Output of a DFT surrogate (not calculations).

Calculations on amorphous 67.1ZrO2-17.6Ta2O5-15.3SiO2 (mol%) with ML-r2SCAN+rVV10 (remark: a learned potential made the glass) yield a modulus of elasticity in tension of 111 GPa.
Calculations on Bi8V3Se3S6 (#115) with ML-DFT (r2SCAN) yield a plasma frequency of 2.84 eV.